Rough figures, taken from calculations and perturbed at random

monoclinic ZrO2 (P21/c), Ga on Zr's site next to a vacancy of O / approximate HSE / complex binding energy ((Ga_Zr–v_O)⁺² formed from Ga_Zr⁰ + v_O⁺², > 0 is attractive) 1.08 eV
zincite (ZnO), defect pair of a sodium atom occupying a zinc lattice site and an indium atom occupying a zinc lattice site / approximate HSE (remark: a level of Na_Zn may be missing) / complex binding energy (neutral defects, > 0 is attractive) 3.17 eV
zinc-blende SiGe, defect pair of a silicon vacancy defect and a boron atom occupying a silicon lattice site, ordered alloy structure / approximate HSE (remark: B_Si–v_Si(-3) can rearrange into a lower defect; B_Si–v_Si can rearrange into a lower defect; B_Si(-1) can rearrange into a lower defect) / complex binding energy ((B_Si–v_Si)⁻³ formed from B_Si⁻¹ + v_Si⁻², > 0 is attractive) -0.25 eV
alpha-Al2O3, defect pair of an oxygen vacancy defect and a hafnium atom occupying an aluminum lattice site / approximate HSE / (+2/+1) level relative to the valence band maximum 3.26 eV
β-Ga2O3 (C2/m), Mg on Ga's site next to S on O's site / approximate HSE / complex binding energy (Fermi energy at the conduction band edge, > 0 is attractive) -0.13 eV
bixbyite Sc2O3 (Ia-3), vacancy-assisted diffusion of substitutional yttrium on scandium sites, q=-3 / approximate HSE / energy barrier for migration along [1 1 -1] 2.79 eV
HfZrO4 (Pc), W on Hf's site next to interstitial O, an ordered alloy / approximate HSE (remark: W_Hf–O_i(-5) may not be converged; some electrons of W_Hf–O_i(-5) may be the host's own) / (-2/-5) level's depth below the conduction band minimum 0.29 eV
β-Si3N4 (P63/m), Ti on Si's site next to a vacancy of N / approximate HSE / (-2/-3) level relative to the valence band maximum 5.74 eV
alpha-quartz SiO2 (P3221), As on Si's site next to C on Si's site / approximate HSE (remark: the host may rearrange around As_Si–C_Si(-1); some electrons of C_Si(-2) may be the host's own; the host may rearrange around C_Si(-2)) / complex binding energy (Fermi energy at the conduction band edge, > 0 is attractive) 1.16 eV
baddeleyite-type HfO2, defect pair of a titanium atom occupying a hafnium lattice site and a calcium atom occupying a hafnium lattice site / approximate HSE / (-2/-3) level relative to the valence band maximum 4.5 eV
wurtzite BeO (P63mc), defect pair of an interstitial hydrogen atom and an interstitial hydrogen atom / approximate HSE / complex binding energy (neutral defects, > 0 is attractive) 3.29 eV
bixbyite In2O3, defect pair of a silicon atom occupying an indium lattice site and a carbon atom occupying an oxygen lattice site / approximate HSE (remark: the host may rearrange around C_O–Si_In(+7); C_O–Si_In(+7) may not be converged; C_O(+6) may not be converged) / complex binding energy ((C_O–Si_In)⁺⁷ formed from C_O⁺⁶ + Si_In⁺¹, > 0 is attractive) 0.05 eV
hafnon (HfSiO4), defect pair of an interstitial hydrogen atom and a hafnium vacancy defect / approximate HSE (remark: the host may rearrange around v_Hf–H_i(+1)) / (+1/-1) level relative to the valence band maximum 1.67 eV
BN (F-43m), defect pair of an oxygen atom occupying a nitrogen lattice site and a carbon atom occupying a nitrogen lattice site / approximate HSE / complex binding energy ((C_N–O_N)⁰ formed from C_N⁻¹ + O_N⁺¹, > 0 is attractive) 0.7 eV
cubic Y2O3 (Ia-3), F on O's site next to Ge on Y's site / approximate HSE / complex binding energy ((F_O–Ge_Y)⁺² formed from F_O⁺¹ + Ge_Y⁺¹, > 0 is attractive) 0.72 eV
diamond cubic Si (Fd-3m), defect pair of an interstitial iron atom and germanium on a lattice site / approximate HSE / complex binding energy ((Ge_Si–Fe_i)⁰ formed from Ge_Si⁰ + Fe_i⁰, > 0 is attractive) 0 eV